Estimated by a model fitted to DFT

monoclinic ZrO2, single Na interstitial as a nearest neighbour of Ga on the Zr sublattice by ML-HSE06 (remark: shallow levels aren't counted) => ε(+2/+1) measured down from the conduction band edge 4.88 eV
anatase TiO2 in I41/amd, substitutional Se on the O site paired with the V_Ti defect at nearest-neighbour distance by ML-HSE06 (remark: shallow levels aren't counted) => +2/+1 thermodynamic level below the CBM 1.47 eV
α-Al2O3, nearest-neighbour pair of the P_O substitutional defect and Mg at a site normally held by Al by ML-predicted HSE06 (remark: shallow levels aren't counted) => CBM-referenced depth of ε(+1/0) 5.57 eV
3C-SiC in F-43m, nearest-neighbor pair of substitutional S on the Si sublattice and a Ge atom occupying a Si site by ML-estimated HSE06 (remark: shallow levels aren't counted) => depth of the +1/0 level below the CBM 0.15 eV
HfZrO4 in Pc, titanium on the zirconium site next to an yttrium atom occupying a zirconium site, an ordered alloy by surrogate HSE06 (remark: shallow levels aren't counted) => charge transition level (-1/-2) below the conduction band minimum 1.57 eV
sinoite (Si2N2O), arsenic on the nitrogen site next to hafnium at a silicon site by ML-predicted HSE06 (remark: shallow levels aren't counted) => E_C − ε(+2/+1) 5.88 eV